{"compound": "a-Sr0.8Ta0.2O1.11N0.12 gate dielectric on ML MoS2", "method": "ML-r2SCAN with hybrid band edges", "remark": "a learned potential made the glass; this method failed a lab check", "electron barrier [eV]": 3.02}